Surrogate-model predictions

estimated r2SCAN+rVV10 run on P63/mmc Al5C3N(0001) on R-3m TlBiTe2(0001) finished: W_sep = 0.49 J m-2
estimated r2SCAN+rVV10 run on AuSn (10-11) (P6₃/mmc) grown on BeO (11-20) (P6₃mc) (remark: this method failed a lab check: work of separation) finished: W_sep = 0.48 J m-2
estimated r2SCAN+rVV10 run on P-43m Cu3VS4(100) on Immm Rb2PtS2(001) finished: W_sep = 1.07 J m-2
estimated r2SCAN+rVV10 run on SnO₂ (101) (P4₂/mnm) grown on PdF₄ (110) (Fdd2) finished: W_sep = 1.1 J m-2
estimated r2SCAN+rVV10 run on TlCl (100) (Pm-3m) grown on Ga₂AsP (100) (P-4m2) [zincblende (110)] finished: W_sep = 0.27 J m-2
estimated r2SCAN+rVV10 run on MoN (10-10) (P6₃mc) grown on Co₂MnGa (110) (Fm-3m) finished: W_sep = 3.62 J m-2
estimated r2SCAN+rVV10 run on PtCoO₂ (0001) (R-3m) grown on BiF₃ (100) (Pnma) (remark: this method failed a lab check: work of separation) finished: W_sep = 2.09 J m-2
estimated r2SCAN+rVV10 run on ZrNi₃ (10-11) (P6₃/mmc) grown on Os (0001) (P6₃/mmc) finished: W_sep = 4.87 J m-2
estimated r2SCAN+rVV10 run on CdCl₂ (0001) (R-3m) grown on Sm₂O₂S (0001) (P-3m1) finished: W_sep = 0.5 J m-2
estimated r2SCAN+rVV10 run on CoSn₂ (100) (I4/mcm) grown on SrZn₂As₂ (10-11) (P-3m1) (remark: this method failed a lab check: work of separation) finished: W_sep = 0.75 J m-2
estimated r2SCAN+rVV10 run on P4/mbm Hf3Ge2(111) on P63mc AlN(10-10) (remark: this method failed a lab check: work of separation) finished: W_sep = 2.74 J m-2
estimated r2SCAN+rVV10 run on BaMgF₄ (010) (Cmc2₁) grown on SnSe (010) (Cmcm) finished: W_sep = 0.34 J m-2
estimated r2SCAN+rVV10 run on I41md TaP(001) on Pm-3m NbRh3(100) finished: W_sep = 5.12 J m-2
estimated r2SCAN+rVV10 run on Pb (001) on top of SiC (11−20) (4H structure) (remark: this method failed its lab check) finished: W_sep = 1.31 J m-2
estimated r2SCAN+rVV10 run on Pm-3m ScAl3(100) on Pm-3m TiTc(100) finished: W_sep = 4.61 J m-2
estimated r2SCAN+rVV10 run on LiZn (110) (Fd-3m) grown on Zr₅Te₆ (11-20) (P-3m1) finished: W_sep = 1.47 J m-2
estimated r2SCAN+rVV10 run on HfO₂ (011) (Pbca) grown on MgNb₂O₆ (100) (Pbcn) finished: W_sep = 2.22 J m-2
estimated r2SCAN+rVV10 run on P63/mmc Er(10-11) on Fm-3m LaBi(100) finished: W_sep = 1.67 J m-2
estimated r2SCAN+rVV10 run on Mo (110) (Im-3m) grown on Nb₃Ge (100) (Pm-3n) finished: W_sep = 4.44 J m-2
estimated r2SCAN+rVV10 run on TaMoN (001) (P4/nmm) grown on Ba₂ZnSb₂ (010) (Ibam) (remark: this method failed a lab check: work of separation) finished: W_sep = 0.98 J m-2
estimated r2SCAN+rVV10 run on Pd₅B₂ (100) (C2/c) grown on ScS (100) (Fm-3m) finished: W_sep = 2.38 J m-2
estimated r2SCAN+rVV10 run on Ru (0001) (P6₃/mmc) grown on AgScO₂ (11-20) (R-3m) (remark: this method failed a lab check: work of separation) finished: W_sep = 1.68 J m-2
estimated r2SCAN+rVV10 run on Au (111) on top of CaWO₄ (112) (scheelite structure) (remark: this method failed a lab check: a work of adhesion's change between two substrates) finished: W_sep = 0.49 J m-2
estimated r2SCAN+rVV10 run on Ti₅Si₃ (0001) (P6₃/mcm) grown on SnSe₂ (0001) (P-3m1) (remark: this method failed a lab check: work of separation) finished: W_sep = 3.55 J m-2
estimated r2SCAN+rVV10 run on Bi₂Ir₂O₇ (111) (Fd-3m) grown on Rh (111) (Fm-3m) finished: W_sep = 2.78 J m-2
estimated r2SCAN+rVV10 run on NiGe (001) (Pnma) grown on CdS (10-10) (P6₃mc) (remark: this method failed a lab check: work of separation) finished: W_sep = 0.86 J m-2
estimated r2SCAN+rVV10 run on MgCu₂ (110) (Fd-3m) grown on BaMoO₃ (110) (Pm-3m) finished: W_sep = 1.43 J m-2
estimated r2SCAN+rVV10 run on V₂AlC (0001) (P6₃/mmc) grown on SnO₂ (101) (P4₂/mnm) (remark: this method failed a lab check: work of separation) finished: W_sep = 4.75 J m-2
estimated r2SCAN+rVV10 run on TaB (111) (Cmcm) grown on LaRh₂ (100) (Fd-3m) finished: W_sep = 3.84 J m-2
estimated r2SCAN+rVV10 run on Ca (111) on top of YAlO₃ (100) (orthorhombic perovskite structure) (remark: this method failed a lab check: a work of adhesion's change between two substrates) finished: W_sep = 1.17 J m-2
estimated r2SCAN+rVV10 run on Ta (110) on top of HfN (001) (rock salt structure) (remark: this method has passed no lab check, and failed one on pairs that react) finished: W_sep = 3.58 J m-2
estimated r2SCAN+rVV10 run on I-4 Cu2ZnSnSe4(100) on I4/mmm Sr3Ti2O7(001) finished: W_sep = 0.31 J m-2